Estimated by a model fitted to DFT

We ran ML-r2SCAN+rVV10 on a Pm-3m TiIr3(110)/I4/mmm Y2BiO2(103) junction and found that its work of separation (WoS) is 2.23 J/m2.
We ran ML-r2SCAN+rVV10 on CuZn(110) on GaN(11−20) (wurtzite structure) (remark: this method failed its lab check) and found that its interfacial cleavage energy is 1.64 J/m2.
We ran ML-r2SCAN+rVV10 on a Cmcm CaTi2O4(021)/P6_3/mmc Re(10-10) junction and found that its work of separation (WoS) is 3.48 J/m2.
When a Pm-3m LaB6(111)/Pnma Ni3B(010) junction is calculated with ML-r2SCAN+rVV10, the work of separation (WoS) is 3.52 J/m2.
When Ca(111) on ZrO2(001) (baddeleyite structure) is calculated with ML-r2SCAN+rVV10 (remark: this method failed a lab check: a work of adhesion's change between two substrates), the interfacial cleavage energy is 1.7 J/m2.
We ran ML-r2SCAN+rVV10 on an I4/mmm In(101)/R-3m RbDyO2(10-11) junction (remark: this method failed a lab check: work of separation) and found that its work of separation (WoS) is 0.46 J/m2.
We ran ML-r2SCAN+rVV10 on a Fm-3m ScB12(100)/Pm-3n Nb3Ge(110) junction and found that its work of separation (WoS) is 5 J/m2.
When an I4/mmm RbAgO(110)/Fm-3m BaF2(111) junction is calculated with ML-r2SCAN+rVV10, the work of separation (WoS) is 0.38 J/m2.
We ran ML-r2SCAN+rVV10 on a Pnma Ru4Si3(001)/P2_12_12_1 GeF2(100) junction (remark: this method failed a lab check: work of separation) and found that its work of separation (WoS) is 1.43 J/m2.
When Ti(0001) in contact with TiO2-ended SrTiO3(001) (cubic perovskite type) is calculated with ML-r2SCAN+rVV10 (remark: this method failed a lab check: a work of adhesion's change between two substrates), the interfacial cleavage energy is 3.26 J/m2.
We ran ML-r2SCAN+rVV10 on Fd-3m MgSc2S4(110) on R-3m RbDyO2(10-14) and found that its work of separation (WoS) is 0.83 J/m2.
When a Fm-3m Co2MnGe(100)/P6_3/mmc Co(0001) junction is calculated with ML-r2SCAN+rVV10, the work of separation (WoS) is 4.7 J/m2.
We ran ML-r2SCAN+rVV10 on an I4/mmm Nd2O2Te(103)/Pa-3 RuSe2(100) junction and found that its work of separation (WoS) is 0.88 J/m2.
When an Im-3m Ta(110)/Fm-3m Cu(110) junction is calculated with ML-r2SCAN+rVV10, the work of separation (WoS) is 3.86 J/m2.
We ran ML-r2SCAN+rVV10 on a Fm-3m NdSe(100)/Fddd TiSi2(010) junction and found that its work of separation (WoS) is 1.58 J/m2.
When a Pm-3m BaSnO3(110)/Fd-3m ZnFe2O4(110) junction is calculated with ML-r2SCAN+rVV10, the work of separation (WoS) is 2.82 J/m2.
When a Cmcm ZrTe5(010)/Cmcm Zr3AlN(001) junction is calculated with ML-r2SCAN+rVV10, the work of separation (WoS) is 1.53 J/m2.
We ran ML-r2SCAN+rVV10 on a Pna2_1 MgSiN2(010)/R-3m Sb2Te3(0001) junction and found that its work of separation (WoS) is 0.4 J/m2.
We ran ML-r2SCAN+rVV10 on a F-43m GaAs(100)/F-43m InP(100) junction and found that its work of separation (WoS) is 2.37 J/m2.
We ran ML-r2SCAN+rVV10 on a P4_2/mnm CrO2(101)/Pm-3m NbO(100) junction and found that its work of separation (WoS) is 3.81 J/m2.
When a P4/mmm BaNb7O9(001)/I4_1/amd YSi2(001) junction is calculated with ML-r2SCAN+rVV10, the work of separation (WoS) is 0.97 J/m2.
We ran ML-r2SCAN+rVV10 on a R-3m SmSI(0001)/Fm-3m ZrO2(111) junction and found that its work of separation (WoS) is 0.22 J/m2.
We ran ML-r2SCAN+rVV10 on a Cmce Ga(100)/P312 SrGeTeO6(11-22) junction (remark: this method failed a lab check: work of separation) and found that its work of separation (WoS) is 1.46 J/m2.
We ran ML-r2SCAN+rVV10 on a P4/mmm NbIr(101)/Pm-3m NbIr3(111) junction and found that its work of separation (WoS) is 5.86 J/m2.